Estimated by a model fitted to DFT

3C-SiC (F-43m), defect pair of interstitial vanadium and silicon-site aluminum / estimated HSE06 / binding energy (p-type limit, EF = Ev, > 0 is attractive) 1.71 eV
α-Al2O3, hydrogen–iron defect pair (H_i–Fe_Al) / estimated HSE06 (remark: shallow levels aren't counted) / transition level ε(0/2-) measured from the VBM 5.92 eV
o-HfO2 (Pca2_1), manganese–hafnium defect pair (Mn_i–Hf_i) / ML-predicted HSE06 / binding energy (Hf_i′′ + Mn_i′′ ⇌ (Hf_i–Mn_i)′′′′, > 0 is attractive) 0.52 eV